Estimates, from a fitted model

Each compound, then its ML-estimated enthalpy of formation [eV per atom]
CoCu, 0.07
LiPF₄, -2.84
CuPb₂, 0.07
C₂SI, 0.35
DyOF, -4.22
Yb₃InO, -1.52
Co2CrGe, -0.22
MgAs₂, -0.41
FBr, -0.58
FeSb, -0.08
Pd₄La₃ (R3̄), -0.89
Sc₂AlF₉, -4.12
Fe₂C₃, 0.18
LaCu, -0.15
Er5Zn3, -0.34
Eu2Ge2Te7 (Fd-3m), -0.76
InPd₂ (Fd3̄m), -0.58
HfZn2SiO6, -2.82
Mg₄Sb₄MoO₁₆, -2.18
Be3P, -0.26
MnPb, 0.04
Bi₂CdO₁₃Yb₆, -2.94
RbGa₄, -0.20
SiNi₇, -0.23